Approximate values: calculated results with some random noise added.

In the approximate HSE06 hybrid DFT description of the Sb-Bi pair (Sb_Si–Bi_Si) in diamond cubic Si, the Eb (neutral defects, energy released on pairing) is about -0.10 eV.
The Eb (neutral defects, energy released on pairing) that approximate HSE06 hybrid DFT assigns to Na on Sn's site next to a vacancy of O in α-SnO (P4/nmm) is 0.3 eV.
If you need the Eb (neutral defects, energy released on pairing) for the O-Si pair (Oᵢ–Si_C) in 4H-SiC, approximate HSE06 hybrid DFT gives 1.1 eV.
With approximate HSE06 hybrid DFT, the Eb (neutral defects, energy released on pairing) for the P-B pair (P_Si–B_Si) in sinoite (Si₂N₂O) is about 4.95 eV.
Density functional theory with approximate HSE06 hybrid DFT puts the Eb (neutral defects, energy released on pairing) for the Nb-N pair (Nb_W–N_Se) in 2H-WSe₂ (P6₃/mmc) at about 0.5 eV.
For the O-C pair (Oᵢ–C_Ge) in diamond-cubic Ge (Fd3̄m), the Eb (neutral defects, energy released on pairing) expected from approximate HSE06 hybrid DFT is 0.7 eV.
In this work, the Eb (neutral defects, energy released on pairing) for the vacancy-Hf pair (v_In–Hf_In) in indium gallium zinc oxide InGaZnO₄ (P2/m, an ordered alloy) (remark: Hf_In–v_In can rearrange into a lower defect; the host may rearrange around v_In(0)) at the approximate HSE06 hybrid DFT level is 1.66 eV.
The approximate HSE06 hybrid DFT value of the Eb (neutral defects, energy released on pairing) for the vacancy-F pair (v_Zr–F_O) in baddeleyite (ZrO₂) (remark: the host may rearrange around F_O–v_Zr(0); F_O–v_Zr can rearrange into a lower defect; the host may rearrange around v_Zr(0); v_Zr can rearrange into a lower defect) is 3.67 eV.
The approximate HSE06 hybrid DFT prediction for the Eb (neutral defects, energy released on pairing) of the Zn-Si pair (Zn_In–Si_In) in c-In₂O₃ is 1.98 eV.
The Eb (neutral defects, energy released on pairing) obtained with approximate HSE06 hybrid DFT for the F-Al pair (F_C–Al_Si) in 4H-SiC is about 4.30 eV.
For the Cl-Ge pair (Clᵢ–Ge_Si) in diamond cubic Si, the approximate HSE06 hybrid DFT Eb (neutral defects, energy released on pairing) is about -0.64 eV.
For reference, the approximate HSE06 hybrid DFT Eb (neutral defects, energy released on pairing) for the N-Fe pair (Nᵢ–Fe_Ga) in wurtzite GaN is 0.50 eV.
What does approximate HSE06 hybrid DFT give for the Eb (neutral defects, energy released on pairing) of the H-Ca pair (Hᵢ–Ca_Ga) in beta-Ga₂O₃? about 4.32 eV.
Note on the H-Si pair (Hᵢ–Si_Al) in rhombohedral LaAlO₃ (R3̄c): Eb (neutral defects, energy released on pairing) with approximate HSE06 hybrid DFT is 2.2 eV.
Entry for the vacancy-Sb pair (v_Si–Sb_Si) in diamond cubic Si (Fd3̄m): approximate HSE06 hybrid DFT Eb (neutral defects, energy released on pairing) = about 2.07 eV.
We report the approximate HSE06 hybrid DFT Eb (neutral defects, energy released on pairing) for the H-P pair (Hᵢ–P_Si) in α-quartz SiO₂ as about 3.9 eV.
In the case of the Li-Li pair (Li_Zn–Li_Zn) in B4 ZnO (remark: a level of Li_Zn(0) may be missing; Li_Zn probably holds its hole too weakly here), the Eb (neutral defects, energy released on pairing) from approximate HSE06 hybrid DFT is 0.1 eV.
